Predictions of a model fitted to DFT for known or invented materials (not simulated directly):

ML-DFT-r2SCAN run on Hg3BiSb4SO11 in P2_1/c, no. 14, (S_Bi + Bi_S) defect complex, charge: 0 finished: defect formation energy E_form of a closely spaced antisite pair = 2.70 eV